Formula & Theory & Interface energy E$_{int}$ [J m-2] \\
\hline
ScPd on a β-Ga$_{2}$O$_{3}$(100) substrate & ML-r²SCAN & -3.83 \\
CaPb$_{3}$ on a c-BN(110) substrate & ML-r²SCAN & 2.99 \\
Pd$_{2}$B on a GaP(100) substrate & ML-r²SCAN & 0.66 \\
YC2 on β-Ga2O3(001) & ML-r²SCAN & -1.87 \\
Pd on a CdZnTe$_{2}$(110) substrate & ML-r²SCAN & -0.13 \\
Gd$_{3}$Si$_{5}$ on an AlSb(001) substrate & ML-r²SCAN & 0.33 \\
NiGe on a BeTe(110) substrate & ML-r²SCAN & 1.33 \\
Re on a Si(100) substrate, with La segregated at the interface & ML-r²SCAN & 0.75 \\